Estimated by a model fitted to DFT

compound	functional	remark	work of separation [J m-2]
InTe (100)/SnTe (110) interface	surrogate r2SCAN+rVV10	this method failed a lab check: work of separation	0.53
Co₂FeAl (111)/In (101) interface	surrogate r2SCAN+rVV10	-	2.4
SrTiN₂ (001)/BaSnO₃ (100) interface	surrogate r2SCAN+rVV10	-	1.47
LiAlSi (100)/GaAs (100) interface	surrogate r2SCAN+rVV10	-	3.38
TaIrTe₄ (001)/hexagonal C (0001) interface	surrogate r2SCAN+rVV10	-	0.3
Fm-3m PtIn2(111) on Fm-3m NaCl(100)	surrogate r2SCAN+rVV10	this method failed a lab check: work of separation	0.36
Ge (111)/Mg₃NF₃ (100) interface	surrogate r2SCAN+rVV10	-	0.77
NaErS₂ (101̄4)/TeO₂ (100) interface	surrogate r2SCAN+rVV10	-	0.66
CsS (010)/ZnV₂O₆ (101̄) interface	surrogate r2SCAN+rVV10	-	0.53
NiAs (101̄0)/CaWO₄ (001) interface	surrogate r2SCAN+rVV10	this method failed a lab check: work of separation	0.31
Hf (0001)/YCu₅ (0001) interface	surrogate r2SCAN+rVV10	-	3.65
AuSn (101̄0)/Sb₂Te₃ (0001) interface	surrogate r2SCAN+rVV10	this method failed a lab check: work of separation	0.45
Ir (100)/Ir₃Si (110) interface	surrogate r2SCAN+rVV10	-	6.53
NbO (110)/ScB₁₂ (110) interface	surrogate r2SCAN+rVV10	-	3.17
La (001) on Si-terminated RuSi (111)	surrogate r2SCAN+rVV10	this method has passed no lab check, and failed one on pairs that react	3.47
Pt₂B (0001)/Ta (110) interface	surrogate r2SCAN+rVV10	-	5.07